A fitted model's guesses for possibly hypothetical materials

[ML-r2SCAN meta-GGA] Sc₁₆Fe₇NiGe₁₆ (P6̄m2): cohesion energy = 4.75 eV atom⁻¹
[ML-r2SCAN meta-GGA] Na3Li3CdBr8 (R-3m): hole effective mass in the ab plane = 2.01 mₑ
[ML-r2SCAN meta-GGA] Ta₁₇Se₄S₃ (Pm): wavelength of the dip in reflectivity = 455 nm
[ML-r2SCAN meta-GGA] TaZnP (F4̄3m): B = 145 GPa
[ML-r2SCAN+rVV10 with HSE06 band edges] CdZn₄Te₄Se (Imm2), point defect Fe(Zn), Δμ at the growth limit of lowest defect ΔHf (remark: further charges may be stable): formation energy E_f of the defect with charge -1 for a Fermi level at the top of the valence band = 2.01 eV
[ML-r2SCAN meta-GGA] Li₆CaCe₃Al₄S₁₆ (C2/m): phonon free energy at 1000 K = -320 meV per atom
[ML-r2SCAN meta-GGA] Y₉Mg₅Rh₄ (P4/mmm): tensile modulus = 68 GPa
[ML-r2SCAN meta-GGA] Y3VCo2Si6 (P21/m): lowest plasmon energy ħω_pl = 17.2 eV
[ML-r2SCAN+rVV10] Ge₂MoN₄ (P6₃/mmc): density ρ = 6.17 g/cc
[ML-HSE06 hybrid DFT] Tl₃Sr₂PaS₆ (P1): estimated lowest direct bandgap = 2.64 eV
[ML-r2SCAN meta-GGA] Mo₃Al₂Si (Cmmm): CIELAB lightness L* = 76.0
[ML-r2SCAN meta-GGA] Mg₂Nb₃Au (P4/mmm): absorptive part ε2 of the complex permittivity for 633 nm light = 24.0